Neural-network predictions for materials that may not exist (not simulated directly):

We ran ML-r²SCAN on a dilute Sb dopant in lanthanum [Fm-3m] and found that its heat of solution from its element is -2.45 eV.
We ran ML-HSE06 on Sb14Se86 glass (remark: a learned potential made the glass) and found that its predicted gap without tail states is 1.72 eV.
We ran ML-r2SCAN with hybrid band edges on the a-Ta0.8Tb0.2O2.3/GaN heterojunction (remark: a learned potential made the glass; this method failed a lab check; 4f levels left out) and found that its electron barrier is 1.44 eV.
We ran ML-r²SCAN on Ga66Si34 glass (remark: a learned potential made the glass) and found that its static dielectric constant is 18.9.
We ran ML-RPBE on a (100)-oriented surface of SnTi2N [P4mm] and found that its adsorption energy of H by RPBE is -0.52 eV.
When amorphous Sb20As12Ge7Se61 is calculated with ML-r²SCAN (remark: a learned potential made the glass), the static dielectric constant is 16.0.
We ran ML-r²SCAN on amorphous Fe46Co17Si21B16 (remark: a learned potential made the glass) and found that its density is 6.83 g/cm³.
When La0.5Ga0.5O0.93N0.38 glass is calculated with ML-HSE06 (remark: a learned potential made the glass), the predicted gap with tail states is 3.47 eV.
When NaHgSnVS [R3m] is calculated with ML-HSE06, the predicted band gap is 0.06 eV.
When a RhTe2 contact to single-layer GaS is calculated with ML-r2SCAN+rVV10, the unrelaxed work of separation is 0.24 J/m².
When the 3C-SiC(110)–Ti5Sn3 interface is calculated with ML-r2SCAN with HSE06 band edges (remark: this method failed a lab check), the electron barrier is 0.31 eV.
We ran ML-r²SCAN on (Y2O3)0.25(BaO)0.462(SiO2)0.287 glass (remark: a learned potential made the glass) and found that its static dielectric constant is 14.3.
When Y2In3N5 [P-4m2] is calculated with ML-r²SCAN, the mean electron effective mass is 0.186 m_e.
We ran ML-r2SCAN+rVV10 on a (210)-oriented surface of Fr3MnH5 [I4/mcm] and found that its ionization energy is 3.23 eV.
We ran ML-r²SCAN on the CdSe(10-10)–PtSn4 interface and found that its interface energy is 0.50 J/m².
When Si0.49Sr0.21Mg0.18W0.12O0.532N0.798 glass is calculated with ML-r2SCAN with HSE06's shift (remark: a learned potential made the glass; this method failed a lab check), the predicted Tauc gap is 3.75 eV.